Al2CaNi3 (P6/mmm) by ML-r2SCAN => average linear thermal expansivity at T = 300 K 11.4 ×10⁻⁶ K⁻¹
Ca3GeMgN4 (Pnna) by ML-r2SCAN => average linear thermal expansivity at T = 300 K 9.8 ×10⁻⁶ K⁻¹